ML estimates for materials that may not exist

At the ML-r²SCAN with hybrid band edges level, an amorphous Sc2Y2O7 gate dielectric on GaN (remark: a learned potential made the glass; this method failed a lab check) shows a conduction band offset (Sc2Y2O7 minus GaN) of 1.67 eV.

At the ML-r²SCAN with hybrid band edges level, an amorphous Ta0.6Ti0.4O2.3 gate dielectric on GaN (remark: a learned potential made the glass; this method failed a lab check) shows a conduction band offset (Ta0.6Ti0.4O2.3 minus GaN) of 0.97 eV.

According to ML-r²SCAN with hybrid band edges, amorphous Hf2Tm2O7 on Ge7Sn (remark: a learned potential made the glass; this method failed a lab check; 4f levels left out) has a conduction band offset (Hf2Tm2O7 minus Ge7Sn) of 3.24 eV.

According to ML-r²SCAN with hybrid band edges, an amorphous Ta0.7Sc0.3O2.2 gate dielectric on GaN (remark: a learned potential made the glass; this method failed a lab check) has a conduction band offset (Ta0.7Sc0.3O2.2 minus GaN) of 1.51 eV.

At the ML-r²SCAN with hybrid band edges level, an amorphous B0.9V0.1O1.6 gate dielectric on GaN (remark: a learned potential made the glass; this method failed a lab check) shows a conduction band offset (B0.9V0.1O1.6 minus GaN) of 2.88 eV.

According to ML-r²SCAN with hybrid band edges, amorphous Y0.8Sc0.2O1.5 on Ge (remark: a learned potential made the glass; this method failed a lab check) has a conduction band offset (Y0.8Sc0.2O1.5 minus Ge) of 2.54 eV.

At the ML-r²SCAN with hybrid band edges level, an amorphous Sc0.6Si0.4O1.03N0.44 gate dielectric on ML MoS2 (remark: a learned potential made the glass; this method failed a lab check) shows a conduction band offset (Sc0.6Si0.4O1.03N0.44 minus MoS2) of 2.31 eV.

According to ML-r²SCAN with hybrid band edges, an amorphous Si2Ta2O9 gate dielectric on InSb (remark: a learned potential made the glass; this method failed a lab check) has a conduction band offset (Si2Ta2O9 minus InSb) of 2.87 eV.

At the ML-r²SCAN with hybrid band edges level, amorphous La0.6Y0.4O1.5 on monolayer WS2 (remark: a learned potential made the glass; this method failed a lab check) shows a conduction band offset (La0.6Y0.4O1.5 minus WS2) of 3.39 eV.

At the ML-r²SCAN with hybrid band edges level, an amorphous Hf2In2O7 gate dielectric on 4H-SiC (remark: a learned potential made the glass; this method failed a lab check) shows a conduction band offset (Hf2In2O7 minus 4H-SiC) of -1.03 eV.

According to ML-r²SCAN with hybrid band edges, an amorphous Dy0.7Hf0.3O1.65 gate dielectric on SiGe (remark: a learned potential made the glass; this method failed a lab check; 4f levels left out) has a conduction band offset (Dy0.7Hf0.3O1.65 minus SiGe) of 2.05 eV.

At the ML-r²SCAN with hybrid band edges level, an amorphous Ta0.8Ho0.2O2.3 gate dielectric on 4H-SiC (remark: a learned potential made the glass; this method failed a lab check; 4f levels left out) shows a conduction band offset (Ta0.8Ho0.2O2.3 minus 4H-SiC) of 0.34 eV.

At the ML-r²SCAN with hybrid band edges level, an amorphous Ga0.8Si0.2O0.97N0.42 gate dielectric on GaN (remark: a learned potential made the glass; this method failed a lab check) shows a conduction band offset (Ga0.8Si0.2O0.97N0.42 minus GaN) of 0.73 eV.

According to ML-r²SCAN with hybrid band edges, an amorphous Hf0.8Sr0.2O1.8 gate dielectric on Si (remark: a learned potential made the glass; this method failed a lab check) has a conduction band offset (Hf0.8Sr0.2O1.8 minus Si) of 1.63 eV.

According to ML-r²SCAN with hybrid band edges, an amorphous Hf0.8Al0.2O1.9 gate dielectric on ML MoS2 (remark: a learned potential made the glass; this method failed a lab check) has a conduction band offset (Hf0.8Al0.2O1.9 minus MoS2) of 2.36 eV.

According to ML-r²SCAN with hybrid band edges, an amorphous Zr0.8Al0.2O1.9 gate dielectric on ML WSe2 (remark: a learned potential made the glass; this method failed a lab check) has a conduction band offset (Zr0.8Al0.2O1.9 minus WSe2) of 1.16 eV.

According to ML-r²SCAN with hybrid band edges, an amorphous Tm0.6Ga0.4O1.4 gate dielectric on ML WS2 (remark: a learned potential made the glass; this method failed a lab check; 4f levels left out) has a conduction band offset (Tm0.6Ga0.4O1.4 minus WS2) of 1.90 eV.

According to ML-r²SCAN with hybrid band edges, an amorphous Zr0.8Zn0.2O1.54N0.17 gate dielectric on GaN (remark: a learned potential made the glass; this method failed a lab check) has a conduction band offset (Zr0.8Zn0.2O1.54N0.17 minus GaN) of 1.14 eV.

According to ML-r²SCAN with hybrid band edges, an amorphous Be0.9Ti0.1O1.1 gate dielectric on GaN (remark: a learned potential made the glass; this method failed a lab check) has a conduction band offset (Be0.9Ti0.1O1.1 minus GaN) of 2.03 eV.

At the ML-r²SCAN with hybrid band edges level, amorphous B2Sr2O5 on GaN (remark: a learned potential made the glass; this method failed a lab check) shows a conduction band offset (B2Sr2O5 minus GaN) of 2.32 eV.

According to ML-r²SCAN with hybrid band edges, amorphous Y0.7Pr0.3O1.5 on Si (remark: a learned potential made the glass; this method failed a lab check; 4f levels left out) has a conduction band offset (Y0.7Pr0.3O1.5 minus Si) of 1.65 eV.

At the ML-r²SCAN with hybrid band edges level, an amorphous Y0.8Ti0.2O1.6 gate dielectric on ML WS2 (remark: a learned potential made the glass; this method failed a lab check) shows a conduction band offset (Y0.8Ti0.2O1.6 minus WS2) of 2.80 eV.

At the ML-r²SCAN with hybrid band edges level, amorphous Si0.8Y0.2O1.63N0.18 on GaP (remark: a learned potential made the glass; this method failed a lab check) shows a conduction band offset (Si0.8Y0.2O1.63N0.18 minus GaP) of 2.70 eV.

According to ML-r²SCAN with hybrid band edges, an amorphous La0.6Si0.4O1.29Nd0.14 gate dielectric on 4H-SiC (remark: a learned potential made the glass; this method failed a lab check; 4f levels left out) has a conduction band offset (La0.6Si0.4O1.29Nd0.14 minus 4H-SiC) of 1.03 eV.